Approximate values: calculated results with some random noise added.

With approximate r2SCAN+rVV10 with HSE06 band edges, the conduction band discontinuity ΔE_c (positive if higher in the film) for a cuprite Cu2O(110)/monoclinic HfS3(001) heterostructure is about 0.49 eV.
Method: approximate HSE06 + spin-orbit coupling; property: Φ_Bn shift; structure: Sb for Ge in plane 2 (site 4, with 1 Ti, 3 Ge and 1 Si as neighbours) at a contact of amorphous Ti0.33(Si,Ge)0.67 on Si0.5Ge0.5, sample 4; value: -0.2 eV.
Q: What is the approximate DFT-r2SCAN GB segregation energy E_seg per defect for a (11-21) grain boundary in Ru with S in hole 1 and S in hole 2 and S for its roomy atom and S for its tight atom? A: about -2.3 eV.
According to approximate DFT-r2SCAN, the binding energy ((Au_Si-Mn_i)[0] from Au_Si[-] + Mn_i[+], energy released on pairing) for an Au_Si-Mn_i pair in Si (silicon) equals about 1.72 eV.
Note on a La_Al-Si_Al pair in α-alumina: binding energy ((La_Al-Si_Al)[-] from La_Al[0] + Si_Al[-], energy released on pairing) with approximate PBE0 is about 0.83 eV.
The approximate DFT-HSE06 data give the highest TS energy among impurity hops for As-vacancy-assisted migration of As-site S in GaAs (gallium arsenide) (doubly positive) (remark: The guest and the vacancy have formal charges of one sign, so they may repel, and be kept together only by the definition) as about 1.86 eV.
Estimated valence band discontinuity ΔE_v (positive if higher in the bottom layer) for a vertical CF/BiTeBr heterostructure of monolayers (remark: this method failed a lab check: barrier for holes) (approximate r2SCAN+rVV10 with HSE06 band edges): about 2.19 eV.
For Mg on Si's site next to interstitial O in beta-Si3N4 (P63/m) (remark: Mg_Si–O_i can rearrange into a lower defect), we find the approximate PBE0 (-/2-) thermodynamic transition level above the valence band edge to be about 1.84 eV.
Note that the approximate DFT-r2SCAN segregation energy at the most favorable site for In solute in Ta at 450 K is -0.34 eV.
For a Sr_Hf-Sr_Hf pair in monoclinic hafnium oxide (P21/c, monoclinic), approximate DFT-HSE06 gives the metastable (3-/4-) thermodynamic transition level below the conduction band edge as 4.04 eV.
The approximate HSE06 + spin-orbit coupling result for the conduction band discontinuity ΔE_c (positive if higher in the second layer) of the interface of Ge with InxAl1−xAs (x = 0.25) (substrate: Ge(110)) (remark: this method failed a lab check: barrier for electrons) is about 0.21 eV.
Based on approximate DFT-r2SCAN, the binding energy ((La_Zr-V_O)[0] from La_Zr[-] + V_O[+], energy released on pairing) for La on Zr's site next to a vacancy of O in monoclinic ZrO2 (P21/c) is estimated at 0.78 eV.
Applied to a-ZrO2 with a La3Ru metal gate (remark: a learned potential made the glass), approximate DFT-r2SCAN gives the work per unit area to separate the interface without relaxation as 3.6 J/m^2.
If you need the E_seg (relative to bulk Si0.5Ge0.5) for Si0.5Ge0.5 on (111) Si with Tl substitution for either Ge or Si at the interface (at a coverage of 1.95 × 10¹⁴ atoms cm⁻²) (remark: the alloy is an ordered stand-in), approximate DFT-HSE06 gives about 0.0 eV.
